Values estimated by a neural network for possibly hypothetical materials (not simulated directly)

Within ML-r²SCAN, a dilute Au impurity in hexagonal close-packed Mo is found to have an enthalpy of dissolution of the solute from its elemental form of 0.94 eV. Within ML-r²SCAN, a (001) slab of Ba3Sm3Mn8Cu4Ni4 (Immm) is found to have a work function Φ of 2.14 eV. Cu2VAlO4 (P-3m1) (at 300 K) was studied in ML-r²SCAN, where its lattice thermal conductivity κ_pure of isotopically pure material equals 43 W m-1 K-1. Ba2YNpO6 (C2/m) was studied in ML-r²SCAN (remark: without LO-TO splitting), where its maximum zone-center phonon frequency (no LO-TO splitting) equals 713 cm^-1. amorphous GeSbTeSe (atomic ratio Ge:Sb:Te:Se = 19:6:68:7) was studied in ML-r²SCAN+D3 (remark: a learned potential made the glass), where its estimated energy gap excluding band tails equals 0.97 eV. Within ML-r²SCAN+rVV10, I4/m Zr5Te4(110) on Pm-3m HoRh(110) (remark: this method failed a lab check) is found to have a work per unit area to separate the interface into two free surfaces of 1.69 J m⁻². Ti7SiTe15 (Pmmn) was studied in ML-r²SCAN+rVV10, where its G equals 19.7 GPa. Within ML-HSE06, AgSn2C2F11 (Cmme) is found to have an estimated band-gap energy of 4.83 eV. PmMgNb2B2W (P4/mbm) was studied in ML-r²SCAN (remark: 4f levels left out), where its estimated band-gap energy equals 0.00 eV. Within ML-r²SCAN, a neutral O vacancy in Ca2MgGe2O7 (P-421m) (O-rich) is found to have a formation energy E_f of 3.40 eV. Within ML-r²SCAN, the interchange of one Ag atom and one Ni atom in AgNi3 (I4/mmm) (charge: 0) is found to have an antisite pair formation energy (nearby sites) of -0.14 eV. A dilute Mo impurity in P (P63/mmc) was studied in ML-r²SCAN, where its enthalpy of dissolution of the solute from its elemental form equals 0.88 eV. HfTi4W3C5 (C2/m) was studied in ML-r²SCAN, where its Drude plasma frequency equals 3.37 eV. Within ML-HSE06, the Mo vacancy in RbTaMoSe4 (Pmm2) (remark: further charges may be stable) is found to have a transition level ε(0/-) measured from the VBM of 0.60 eV. ScPtCu4 (F-43m) was studied in ML-r²SCAN, where its bulk modulus B0 equals 163 GPa. the hexagonal potassium arsenide (0001)/tetragonal copper aluminum disulfide (101) heterointerface was studied in ML-r²SCAN+rVV10 with HSE06 band edges, where its valence band step from the substrate to the film equals 2.14 eV.